Predictions of a model fitted to DFT for possibly hypothetical materials (not simulated directly).

| formula | space group | case | theory | remark | result |
|---|---|---|---|---|---|
| Pt3AuTc2La3 | R-3 | - | ML-r2SCAN, from the Fermi surface | - | mean plasma frequency 2.13 eV |
| ZnAgBSe3 | I4_1/acd | - | ML-r2SCAN+rVV10 | - | bulk modulus 55 GPa |
| ZnCdSiTe2Se2 | C2 | Si_Te defect | ML-r2SCAN+rVV10 with HSE06 band edges | further charges may be stable | transition level above valence band (0/-1) 1.14 eV |
| a-Si0.77La0.23O1.885 | - | - | ML-r2SCAN | a learned potential made the glass | estimated gap with tail states 4.52 eV |